crystal; symmetry; method; remark; result
NiSi2(110) contact to ML BiOI; -; ML-r2SCAN+rVV10 with HSE06 band edges; this method failed a lab check; electron barrier -0.2 eV
Hf4Ni3Pt; Pmm2; ML-DFT-r2SCAN; -; plasma frequency 3.5 eV